| compound | space group | case | method | remark | result |
|---|---|---|---|---|---|
| junction between InGaAs (In content 31.25%) and InAlP (In content 31.25%) grown on GaAs<sub>0.8125</sub>Sb<sub>0.1875</sub>(110) | - | - | ML-HSE06 with spin–orbit coupling | this method failed a lab check | ΔE<sub>v</sub> (In<sub>0.3125</sub>Ga<sub>0.6875</sub>As relative to In<sub>0.3125</sub>Al<sub>0.6875</sub>P) 0.79 eV |
| Y<sub>8</sub>Ni<sub>7</sub>O<sub>19</sub> | C2/c, no. 15 | - | ML-r2SCAN meta-GGA | - | CBM effective mass 6.0 mₑ |
| BaZnSn<sub>2</sub>As<sub>4</sub> | I-4, no. 82 | - | ML-TASK | - | estimated band-gap energy 0.51 eV |
| LiMg<sub>6</sub>B<sub>2</sub> | P-6m2, no. 187 | - | ML-DFT (PBEsol) | - | bulk modulus B<sub>0</sub> 46.8 GPa |
| MoCd<sub>11</sub>P<sub>24</sub> | P2, no. 3 | (001) surface plane | ML-r²SCAN+rVV10 | - | γ<sub>surf</sub> 0.71 J m⁻² |
| Li<sub>2</sub>LaAl<sub>3</sub>Si<sub>2</sub>Sn<sub>2</sub>N<sub>10</sub> | P3m1, no. 156 | - | ML-HSE06 hybrid DFT | - | clamped-ion dielectric permittivity ε(∞) 4.98 |
| glassy Si<sub>0.5</sub>Al<sub>0.29</sub>Y<sub>0.21</sub>O<sub>x</sub>N<sub>y</sub> (N/(N+O) = 0.29) | - | - | ML-r2SCAN meta-GGA | a learned potential made the glass | E<sub>form</sub> -2.57 eV atom⁻¹ |
| NaSbO3/SrZr0.25Ge0.75O3 on Sr0.5Ca0.5HfO3(001) | - | - | an ML model of a dielectric-dependent hybrid with spin–orbit coupling | this method failed a lab check | ΔE<sub>c</sub> (SrZr<sub>0.25</sub>Ge<sub>0.75</sub>O<sub>3</sub> relative to NaSbO<sub>3</sub>) 2.12 eV |
| Li<sub>3</sub>GdAs<sub>2</sub> | P-3m1, no. 164 | (21-30) surface plane | ML-r2SCAN meta-GGA | - | ionisation energy 3.76 eV |
| melt-quenched amorphous B<sub>12</sub>Co<sub>45</sub>Ta<sub>14</sub>Zr<sub>29</sub> | - | - | ML-r2SCAN meta-GGA | a learned potential made the glass | E<sub>form</sub> -0.12 eV atom⁻¹ |
| BaTi<sub>6</sub>Se<sub>8</sub> | P-3, no. 147 | - | ML-r2SCAN meta-GGA | - | plasma frequency 1.47 eV |
| Ti3NiGa2C | Fd-3m | - | ML-r2SCAN meta-GGA | - | plasma frequency 1.67 eV |